Machine-learning estimates, not calculations

Formula, Method, Remark, Work of separation [J/m²]
Pm-3m CuAu3(110) on P213 ZrOS(110), surrogate r²SCAN+rVV10, this method failed a lab check: work of separation, 1.28
orthorhombic ScGe₂(001) on cubic ScRh₃(100), surrogate r²SCAN+rVV10, -, 4.6
cubic Pd(110) on hexagonal YCu₅(11-21), surrogate r²SCAN+rVV10, -, 3.93
rhombohedral PtCoO₂(0001) on cubic CuS₂(110), surrogate r²SCAN+rVV10, -, 3.52
cubic Na(100) on rhombohedral PdCoO₂(01-12), surrogate r²SCAN+rVV10, -, 1.38
rhombohedral PdCoO₂(0001) on rhombohedral Ba₃P₂O₈(0001), surrogate r²SCAN+rVV10, this method failed a lab check: work of separation, 1.07
orthorhombic CaAg(010) on cubic ScPdSb(110), surrogate r²SCAN+rVV10, this method failed a lab check: work of separation, 1.66
hexagonal Hf₂S(10-12) on tetragonal K₂PdCl₄(111), surrogate r²SCAN+rVV10, this method failed a lab check: work of separation, 1.95
cubic Ca(110) on TaN(10-11) (P-6m2), surrogate r²SCAN+rVV10, -, 2.02
film of V(110) on N-terminated Ta₂N(11−21), surrogate r²SCAN+rVV10, "this method has passed no lab check, and failed one on pairs that react", 4.51
cubic KI(100) on monoclinic InNbO₄(010), surrogate r²SCAN+rVV10, -, 0.71
cubic Pd₃Sn(111) on cubic TaIr₃(110), surrogate r²SCAN+rVV10, -, 3.7
film of Cu(001) on SrHfO₃(001), surrogate r²SCAN+rVV10, this method failed a lab check: a work of adhesion's change between two substrates, 1.25
orthorhombic Nb₃B₄(001) on rhombohedral Y₂C(10-14), surrogate r²SCAN+rVV10, -, 2.76
cubic LaSn₃(110) on trigonal GeO₂(10-11), surrogate r²SCAN+rVV10, this method failed a lab check: work of separation, 1.73
P4/mmm FePt(101) on I41/amd SrCu2O2(100), surrogate r²SCAN+rVV10, this method failed a lab check: work of separation, 1.37